Estimates for ideal, clean interfaces

CoF₂(100) with a ZnSnP₂(110) overlayer
functional: ML-r²SCAN+rVV10
work of separation (WoS): 0.6 J/m2

AlInP₂(100) [zincblende (110)] with a LaCuO₃(101̄4) overlayer
functional: ML-r²SCAN+rVV10
remark: this method failed a lab check: work of separation
work of separation (WoS): 3 J/m2

Fm-3m Cu(111) on Pm-3n Nb3Au(100)
functional: ML-r²SCAN+rVV10
work of separation (WoS): 3.6 J/m2

RbCaF₃(100) with an AgInO₂(011̄2) overlayer
functional: ML-r²SCAN+rVV10
work of separation (WoS): 0.9 J/m2

LaBi(100) with a TbZn(100) overlayer
functional: ML-r²SCAN+rVV10
work of separation (WoS): 1.6 J/m2

Ir(110) with a Pt₂Si₃(0001) overlayer
functional: ML-r²SCAN+rVV10
work of separation (WoS): 4.6 J/m2

Er(101̄0) with a Tc(0001) overlayer
functional: ML-r²SCAN+rVV10
work of separation (WoS): 3.7 J/m2

MoP(101̄1) with a LaRh(010) overlayer
functional: ML-r²SCAN+rVV10
work of separation (WoS): 2.6 J/m2